Learned estimates of DFT results for possibly hypothetical materials

formula & space group & theory & remark & estimated E_g [eV] \\
\hline
SrIn₄Ga₂ & R3m & ML-r²SCAN & - & 0.0 \\
Si₁₅As₁₆P₂S₁₅ & P1 & ML-rev-vdW-DF2 & - & 0.7 \\
YMg₂ScO₂ & R3 & ML-r²SCAN & - & 0.0 \\
Sc₂Co₂Si & Immm & ML-LDA & - & 0.0 \\
CaMgZnSb2 & P3m1 & ML-r²SCAN & - & 0.6 \\
praseodymium orthophosphate & I4₁/a & ML-TASK & 4f levels left out & 6.9 \\
Li₂PuSe₃ & C2/m & ML-r²SCAN+rVV10 & - & 0.4 \\
Ti₂NiZn₃ & P4/mmm & ML-r²SCAN & - & 0.0 \\